Approximate values from a learned model for materials that may not exist (not first-principles results).

When monoclinic NdIn3S6 (P21/m) (absolute temperature 300 K) is calculated with ML-r2SCAN, the v_median of heat-carrying phonons is 2.18 km/s. When trigonal SrMn2P2 (P-3m1) (absolute temperature 300 K) is calculated with ML-r2SCAN+rVV10, the v_median of heat-carrying phonons is 2.73 km/s. We ran ML-r2SCAN on ZnCu4Sn2PdO8 (Imma) (at 300 K) and found that its v_median of heat-carrying phonons is 2.58 km/s. We ran ML-r2SCAN+U on TiTa3O6 (R-3) (at 300 K) and found that its v_median of heat-carrying phonons is 2.99 km/s. We ran ML-r2SCAN on monoclinic LiLaO2 (P21/c) (absolute temperature 300 K) and found that its v_median of heat-carrying phonons is 2.95 km/s. When cubic K9NTe3 (Pm-3m) (absolute temperature 300 K) is calculated with ML-r2SCAN, the v_median of heat-carrying phonons is 1.66 km/s. When ZnZrO3 (R3c) (at 300 K) is calculated with ML-r2SCAN, the v_median of heat-carrying phonons is 3.25 km/s. We ran ML-r2SCAN on monoclinic ZnPoNb2O8 (P21/c) (absolute temperature 300 K) and found that its v_median of heat-carrying phonons is 2.34 km/s. When trigonal Bi2NiO6 (P-31m) (absolute temperature 300 K) is calculated with ML-r2SCAN+U, the v_median of heat-carrying phonons is 2.52 km/s. We ran ML-r2SCAN+U on monoclinic MgV3O8 (Cm) (absolute temperature 300 K) and found that its v_median of heat-carrying phonons is 3.48 km/s. We ran ML-r2SCAN on orthorhombic GdScIn3Te3Mo2S7 (Pnma) (absolute temperature 300 K) and found that its v_median of heat-carrying phonons is 1.86 km/s. We ran ML-r2SCAN on Ca4Lu2In5CuO18 (Cm) (at 300 K) and found that its v_median of heat-carrying phonons is 2.69 km/s. When In4Te3 (Pnnm) (at 300 K) is calculated with ML-r2SCAN+rVV10, the v_median of heat-carrying phonons is 1.35 km/s. We ran ML-r2SCAN+rVV10 on orthorhombic CsBeCrSe3 (Cmcm) (absolute temperature 300 K) and found that its v_median of heat-carrying phonons is 1.99 km/s. When monoclinic ThSnO4 (C2/c) (absolute temperature 300 K) is calculated with ML-r2SCAN, the v_median of heat-carrying phonons is 2.78 km/s. We ran ML-r2SCAN+U on monoclinic ThGeO3 (P21/c) (absolute temperature 300 K) and found that its v_median of heat-carrying phonons is 2.25 km/s.